InGaP2(110)–Sc3RuC4 interface / ML-r²SCAN with HSE06 band edges (remark: this method failed a lab check) / electron barrier 0.66 eV
Bi2 Cu1 Hg1 Nb5 Se3 (#26) / ML-r²SCAN (remark: without LO-TO splitting) / highest zone-center phonon 286 cm⁻¹
Cu1 Mo6 Te6(20-3) surface (#5) / ML-r²SCAN / work function 5.09 eV
Y3Au2 on Si(001), with segregated Pt / ML-r²SCAN / interface energy -0.72 J/m²
zinc silicon nitride (#33), substitutional titanium on the zinc site / ML-HSE06 (remark: further charges may be stable) / transition level above valence band (0/-1) 4.64 eV
BAs(001)–NbGe2 interface / ML-r²SCAN with HSE06 band edges (remark: this method failed a lab check) / electron barrier 1.27 eV
BeSiTe3 (C2221), temperature: 300 / ML-r²SCAN+rVV10 / mean lattice thermal conductivity with one isotope of each element at 300 K by the Boltzmann equation in r2SCAN 8.0 W/(m K)
1L-SnO contacted by Nb2CS2 / ML-r²SCAN+rVV10 with HSE06 band edges (remark: this method failed a lab check) / electron barrier 3.14 eV
Se-Ge-As glass (26 at.% Ge and 14 at.% As, balance Se) / ML-HSE06 (remark: a learned potential made the glass) / predicted gap without tail states 2.16 eV
Zr in Pt at 600 K / ML-r²SCAN / free energy of segregation to grain boundaries -0.18 eV
cubic InP(111)B with a hexagonal LaCu2(10-11) overlayer / ML-r²SCAN+rVV10 with HSE06 band edges (remark: this method failed a lab check) / electron barrier 0.31 eV
NaCuTaO4 (P212121) / ML-r²SCAN / hole mass 8.5 m_e
Si(111)–LaIr5 interface / ML-r²SCAN / interface energy -1.93 J/m²
Na3Sn2TaSe6 (Pmn21), at 300 K / ML-r²SCAN+rVV10 / isotopically pure lattice thermal conductivity 0.58 W/(m K)
niobium(IV) telluride (#191), pair of Te_Nb and Nb_Te antisite defects, charge: 0 / ML-r²SCAN / energy to exchange two nearby atoms 4.83 eV
Al4 Ca1 Co2 Y1 (#11) / ML-r²SCAN / predicted band gap 0.00 eV